Machine-learning estimates, not calculations

According to ML-predicted hybrid DFT (HSE06), an As–Mn defect pair (As_O–Mn_i) in HfZrO4 (hafnium zirconate) in #7 (ordered alloy structure) has an E_b for As_O′ + Mn_i^× → (As_O–Mn_i)′ (energy cost of separating the pair) of 0.52 eV. At the ML-estimated hybrid DFT (HSE06) level, a Be–Zr defect pair (Be_C–Zr_C) in 4H-carborundum shows an E_b for Fermi energy at mid-gap (energy cost of separating the pair) of 1.52 eV. According to ML-estimated hybrid DFT (HSE06), a Na–H defect pair (Na_Sn–H_i) in tetragonal rutile tin(IV) oxide has an E_b for Na_Sn′′ + H_i^• → (Na_Sn–H_i)′ (energy cost of separating the pair) of 1.75 eV. At the ML-predicted hybrid DFT (HSE06) level, a C–Cl defect pair (C_i–Cl_i) in sapphire (aluminium oxide) shows an E_b for C_i′′ + Cl_i′ → (C_i–Cl_i)′′′ (energy cost of separating the pair) of 0.4 eV. At the ML-hybrid DFT (HSE06) level, a Hf–P defect pair (Hf_Ga–P_Ga) in beta-gallia in #12 shows an E_b for Hf_Ga^• + P_Ga^•• → (Hf_Ga–P_Ga)^••• (energy cost of separating the pair) of -0.54 eV. At the ML-hybrid DFT (HSE06) level, a Zn–Mn defect pair (Zn_La–Mn_i) in hexagonal lanthanum(III) oxide (remark: shallow levels aren't counted) shows a (4-/3-) defect level above the top of the valence band of 5.03 eV. At the ML-predicted hybrid DFT (HSE06) level, a Hf–Y defect pair (Hf_Si–Y_Si) in beta-trisilicon tetranitride in #176 shows an E_b for Hf_Si^× + Y_Si′ → (Hf_Si–Y_Si)′ (energy cost of separating the pair) of 0.05 eV. According to ML-estimated hybrid DFT (HSE06), interstitial Al (Al_i) diffusion in Cu2O (dicopper oxide) in #224 (cuprite, q = +1) has a migration barrier of 0.7 eV. At the ML-estimated hybrid DFT (HSE06) level, Si migration by the vacancy mechanism in ZrO2 in P42/nmc (tetragonal, on O's site, paired with a vacancy of O, charge +2) shows a migration barrier of 1.87 eV. At the estimated hybrid DFT (HSE06) level, a Co–Na defect pair (Co_i–Na_i) in diamond cubic elemental silicon shows an E_b for Fermi energy at mid-gap (energy cost of separating the pair) of -0.28 eV. According to ML-hybrid DFT (HSE06), a F–H defect pair (F_Se–H_i) in zincblende zinc monoselenide in #216 has an E_b for F_Se^• + H_i^• → (F_Se–H_i)^•• (energy cost of separating the pair) of 0.35 eV. At the ML-predicted hybrid DFT (HSE06) level, a Sb–Be defect pair (Sb_Ge–Be_i) in diamond-cubic germanium shows an E_b for neutral defects (energy cost of separating the pair) of 0.35 eV. At the estimated hybrid DFT (HSE06) level, O on N's site next to S on N's site in Si2N2O in Cmc21 shows an E_b for O_N^• + S_N^• → (O_N–S_N)^•• (energy cost of separating the pair) of -0.7 eV. At the ML-estimated hybrid DFT (HSE06) level, Fe on Si's site next to a vacancy of Hf in HfSiO4 in I41/amd (remark: shallow levels aren't counted) shows a (0/+) defect level above the top of the valence band of 1.1 eV. According to ML-DFT (r2SCAN), interstitial C (C_i) diffusion in YOF (yttrium oxide fluoride) in #166 (rhombohedral, q = 0) has a migration barrier of 1.55 eV. According to ML-DFT (r2SCAN), Co migration by the interstitial mechanism in GeO2 in P42/mnm (rutile, charge 0) has a migration barrier of 0.41 eV. According to estimated hybrid DFT (HSE06), a C–N defect pair (C_Si–N_Si) in zincblende SiGe (ordered alloy structure) (remark: shallow levels aren't counted) has a (0/+) defect level above the top of the valence band of 0.27 eV. According to ML-estimated hybrid DFT (HSE06), a Ca–O defect pair (Ca_Al–O_i) in zincblende aluminium arsenide (remark: shallow levels aren't counted) has a (0/+) defect level above the top of the valence band of 0.2 eV. At the estimated hybrid DFT (HSE06) level, an In–F defect pair (In_Hf–F_i) in HfO2 (hafnium dioxide) in #29 shows an E_b for neutral defects (energy cost of separating the pair) of 0.96 eV. At the ML-estimated hybrid DFT (HSE06) level, a B–Ba defect pair (B_In–Ba_Ga) in InGaZnO4 (indium gallium zinc oxide) in #10 (ordered alloy structure) shows an E_b for B_In^× + Ba_Ga′ → (B_In–Ba_Ga)′ (energy cost of separating the pair) of 0.8 eV. According to surrogate hybrid DFT (HSE06), Fe on Be's site next to Re on Be's site in wurtzite BeO in P63mc has an E_b for Fermi energy at mid-gap (energy cost of separating the pair) of 0.55 eV. According to surrogate DFT (r2SCAN), Ni migration by the interstitial mechanism in ZrSiO4 in I41/amd (zircon-type, charge +1) has a migration barrier of 0.38 eV. At the surrogate hybrid DFT (HSE06) level, O on N's site next to interstitial vanadium (V, which isn't a vacancy) in wurtzite AlN in P63mc (remark: shallow levels aren't counted) shows a (+/2+) defect level above the top of the valence band of 3.33 eV. According to surrogate hybrid DFT (HSE06), Cl on As's site next to S on As's site in zinc-blende GaAs in F-43m (remark: shallow levels aren't counted) has a (+/3+) defect level above the top of the valence band of 0.61 eV.